These calculated values have been blurred a little, so none is exact.

Approximate hybrid DFT (HSE06) puts the metastable E_CBM - E(-2/-1) for the (V_O + V_Ge) complex in quartz-type germanium dioxide (remark: v_Ge–v_O can rearrange into a lower defect) at about 1.71 eV.
Within the approximate hybrid DFT (HSE06) approximation, the metastable E_CBM - E(-1/0) for F on O's site next to a vacancy of Si in ZrSiO4 (I41/amd) (remark: F_O–v_Si can rearrange into a lower defect) takes the value 3.6 eV.
The metastable E_CBM - E(-1/0) that approximate hybrid DFT (HSE06) assigns to the (Al_Zr + Al_Zr) complex in baddeleyite (zirconia) is 3.30 eV.
Density functional theory with approximate hybrid DFT (HSE06) puts the metastable E_CBM - E(+1/+2) for the V_O defect in zircon (ZrSiO4) at about 2.0 eV.
The approximate hybrid DFT (HSE06) result for the metastable E_CBM - E(0/+1) of F on O's site next to a vacancy of Hf in HfSiO4 (I41/amd) (remark: the host may rearrange around F_O–v_Hf(+1)) is 5.83 eV.
Density functional theory with approximate hybrid DFT (HSE06) puts the metastable E_CBM - E(0/+1) for the (F_O + F_O) complex in alpha-beryllium oxide at 3.09 eV.
Turning to the (H_i + C_Si) complex in β-silicon nitride, the approximate hybrid DFT (HSE06) metastable E_CBM - E(0/+1) amounts to about 2.8 eV.
Using approximate hybrid DFT (HSE06), we find that the metastable E_CBM - E(0/+1) for the C_O defect in α-alumina (R-3c, rhombohedral) is about 5.06 eV.
Going by approximate hybrid DFT (HSE06), the metastable E_CBM - E(-3/-2) for Ge on Si's site next to a vacancy of Si in alpha-quartz SiO2 (P3221) (remark: Ge_Si–v_Si(-2) can rearrange into a lower defect; Ge_Si–v_Si(-2) may not be converged; Ge_Si–v_Si can rearrange into a lower defect) should be about 1.66 eV.
Within the approximate hybrid DFT (HSE06) approximation, the metastable E_CBM - E(+1/+2) for the (V_O + Mg_Ti) complex in tetragonal strontium titanate (remark: sensitive to the host's soft mode; the perfect host can distort, which the reference lacks; the host may rearrange around Mg_Ti–v_O(+2)) takes the value about 2.1 eV.
As for the (V_In + Mg_In) complex in c-indium oxide, the metastable E_CBM - E(-3/-2) with approximate hybrid DFT (HSE06) comes out at about 0.22 eV.
Applied to the (Ti_Zr + Ca_Zr) complex in monoclinic zirconia, approximate hybrid DFT (HSE06) gives the metastable E_CBM - E(-2/-1) as about 3.7 eV.
The approximate hybrid DFT (HSE06) number for the metastable E_CBM - E(0/+1) of the (Sn_Ga + F_O) complex in monoclinic gallium oxide is about 0.51 eV.
Q: What is the approximate hybrid DFT (HSE06) metastable E_CBM - E(+4/+5) for the (V_O + C_O) complex in m-hafnium oxide? A: 3.68 eV.
Applied to the V_Hf defect in HfZrO4 (HZO) (Pc, monoclinic, ordered alloy) (remark: v_Hf can rearrange into a lower defect), approximate hybrid DFT (HSE06) gives the metastable E_CBM - E(-4/-3) as about 4.04 eV.
We report the approximate hybrid DFT (HSE06) metastable E_CBM - E(-1/0) for a vacancy of Ga next to interstitial H in InGaZnO4 (P2/m, an ordered alloy) (remark: the host may rearrange around v_Ga–H_i(0)) as 1.93 eV.
Entry for the (Hf_La + Ge_La) complex in hexagonal lanthanum oxide: approximate hybrid DFT (HSE06) metastable E_CBM - E(+1/+2) = 1.61 eV.
The metastable E_CBM - E(0/+1) for the H_i defect in c-silicon, according to approximate hybrid DFT (HSE06), is 0.4 eV.
